Crystal	Space group	Case	Functional	Remark	Result
tetragonal RaBeTe2	#122	-	an ML model of an optimally tuned hybrid with spin-orbit coupling	-	predicted band gap 2.42 eV
rhombohedral MgGe3Br8	#166	temp. 300 K	ML-r²SCAN+rVV10	-	isotopically pure lattice thermal conductivity 1.33 W/mK
Ba5Ag4	C2/m	-	ML-DFT (r2SCAN)	-	bulk modulus B 18.1 GPa
amorphous Ti0.7Y0.3O1.85 on Si	-	-	ML-r²SCAN with hybrid band edges	a learned potential made the glass; this method failed a lab check	conduction-edge offset (Ti0.7Y0.3O1.85 relative to Si) 0.40 eV
monoclinic La8Co4Au(21-1)	#12	-	ML-DFT (r2SCAN)	-	surface formation energy 0.66 J/m2
orthorhombic AgCrTiSe4	#46	-	ML-DFT (r2SCAN)	-	effective mass of a hole (m*h) 0.46 m₀
CaPdZn	Pnma	-	ML-DFT (r2SCAN)	-	bulk modulus B 71 GPa
monoclinic CeMnFeB6(100)	#12	-	ML-DFT-PBEsol	-	surface formation energy 2.77 J/m2
Rb35Cu10BiS7O18	P-1	-	ML-r²SCAN+rVV10	-	bulk modulus B 26.2 GPa
rhombohedral K3Y4Te8(01-15)	#166	-	ML-r²SCAN+rVV10	-	workfunction 4.83 eV
junction between SrHf0.5Ti0.5O3 and Ba0.5Ca0.5TiO3, (001) orientation, at the in-plane lattice constant of Sr0.5Pb0.5TiO3	-	-	an ML model of a dielectric-dependent hybrid + spin-orbit coupling	this method failed a lab check	valence band step from Ba0.5Ca0.5TiO3 to SrHf0.5Ti0.5O3 -0.47 eV
rhombohedral ordered SrSn0.5Ge0.5Te2	#166	-	ML-DFT (r2SCAN)	-	isotropic average of the lattice thermal conductivity tensor at 300 K without isotopic disorder (phonon Boltzmann equation, r2SCAN meta-GGA) 0.93 W/mK
Ca2CeAl4P2Rh4	C2	-	ML-DFT-PBEsol	-	rigidity modulus 46.0 GPa
junction between β-Al0.5In0.25Ga1.25O3 and β-Al1.25In0.5Ga0.25O3, (010) orientation, at the in-plane lattice constant of β-Al1.5In0.5O3	-	-	an ML model of a dielectric-dependent hybrid + spin-orbit coupling	this method failed a lab check	valence band step from β-Al1.25In0.5Ga0.25O3 to β-Al0.5In0.25Ga1.25O3 0.26 eV
hexagonal ordered SrSe0.75S0.25	#193	-	ML-DFT (r2SCAN)	without LO-TO splitting	top zone-centre optical mode 232 cm^-1
cubic barium selenide (100)/orthorhombic SrSn(010) interface	-	-	ML-r²SCAN+rVV10	this method failed a lab check	work of separation 0.65 J/m2
amorphous Sb14Ga7Se65S14	-	-	ML-r²SCAN+D3	a learned potential made the glass	predicted Eg excluding tail states 1.19 eV
tantalum carbide/cadmium telluride (001) stack	-	-	ML-DFT (r2SCAN)	-	energy per unit interface area 1.35 J/m2
monoclinic Sr2Gd3Bi3TeO13	#12	-	ML-DFT (r2SCAN)	-	rigidity modulus 47.7 GPa
rhombohedral KYS2(0001)/tetragonal germanium dioxide (110) junction	-	-	ML-r²SCAN+rVV10 with HSE06 band edges	-	valence band step from GeO2 to KYS2 3.53 eV
tetragonal Hf2AuGa2	#127	-	ML-DFT (r2SCAN)	-	ωp 2.84 eV
trigonal Nb3SeIBr3Cl3	#156	-	ML-hybrid DFT (HSE06)	-	predicted band gap 1.57 eV
trigonal Ir2Al4O9	#165	-	ML-DFT (r2SCAN)	-	rigidity modulus 134 GPa
junction between strontium zirconate and potassium niobate, (001) orientation, at the in-plane lattice constant of YInO3	-	-	an ML model of a dielectric-dependent hybrid + spin-orbit coupling	this method failed a lab check	valence band step from KNbO3 to SrZrO3 -0.57 eV
glassy Sr23.3Si13Mg10.2O41.2N12.3	-	-	an ML model of a learned potential	-	mass density 3.81 g/cm3
tetragonal CaTh4(SbO4)6	#119	-	ML-DFT (r2SCAN)	-	electronic part of the relative permittivity at the r²SCAN level 3.97
RbV2CrPdC2O12	Pm	-	ML-r²SCAN+U	without LO-TO splitting	top zone-centre optical mode 1534 cm^-1
glassy Al-Ti-Si-O (cation ratio Al:Ti:Si = 44:36:20)	-	-	an ML model of a learned potential	-	mass density 3.20 g/cm3
Sr6Bi2AsN	P21/c	-	ML-hybrid DFT (HSE06)	-	predicted band gap 1.10 eV
orthorhombic Y2ScN3	#71	-	ML-DFT (r2SCAN)	-	predicted band gap 0.45 eV
ruthenium(0001)/TiSi-terminated pentatitanium trisilicide (0001)	-	-	ML-r²SCAN+rVV10	this method failed a lab check	work of separation 4.69 J/m2
cubic TaIr3(100)/cubic beryllium selenide (110)	-	-	ML-r²SCAN+rVV10 with HSE06 band edges	this method failed a lab check	n-type barrier height 1.53 eV